Estimates, from a fitted model

Columns: ML-estimated ε_∞; ML-estimated Debye temperature [K]; ML-estimated band gap [eV]
GaC₄Br₃Cl₄ 2.9 133 3.84
Eu₂MnZnSe₆ 10 204 1.16
Cs3Sc2Br9 3.2 140 4.03
Cd₀.₈₆Zn₀.₁₄As₂ 11 222 0.96
potassium thiogallate (KGaS₂) 4.1 249 3.65
Ti₂SF₁₄ 2.1 248 5.12
SrNb₆S₁₆ 11 293 0.96
Li₁₂Fe₂GeMo₃O₁₉ 4.0 531 2.00
Te₂.₀₆Se₂.₇₅O₀.₂₅ 14 156 1.12
gallium dibromide (GaBr₂) 3.7 130 3.96
Co₂ErO₅ 6.4 468 1.11
chlorine monofluoride (ClF) 2.9 167 3.67
NaCr₄O₈ 6.3 547 0.94
Al0.9In0.1N 4.3 820 4.96
Dy₂Pd₂O₇ 7.1 449 1.48
Mg₅CaO₆ 3.1 827 7.18
SrGa₂SnTe₆ 9 169 0.78
Si₀.₇Ge₀.₃Te₂ 10 162 0.79
Fe₀.₉₆Cu₀.₀₄Cr₂S₄ 12 378 1.01
Er₂B₂As₃P 11 333 0.88
Fm-3m ZnSe0.1S0.9 6.3 335 3.03
BeZnSn₂As₄ 12 315 0.98
SrBaGa4O8 3.2 381 4.73
In₃GaAg₄Se₆S₂ 6.8 185 1.59
V₀.₉₆Co₀.₀₄S₂ 16 327 0.68
I-4 Cu2ZnSnS1.1Se2.9 8 259 1.13
K₃Tl₂MoCl₉ 3.2 152 2.07
Cu₂Mg₂Ga₁₂O₂₂ 3.6 546 3.10
gallane (GaH₃) 3.4 257 5.73
Sc₆NiSeS₉ 7.5 376 1.31
Cs₂Si₂Pb₂S₇ 5.1 163 2.66
RbSmTm₄Cd₂S₁₀ 5.3 240 2.51